ML estimates (not calculations).

Compound; Symmetry; Method; Remark; Result
glassy AsSeS (atomic ratio As:Se:S = 48:35:17); -; ML-HSE06; a learned potential made the glass; predicted band gap Eg excluding band-tail states 2.22 eV
Ra5Dy6Er8Zn4O30; Pc; ML-r²SCAN; -; electron effective mass 0.62 m₀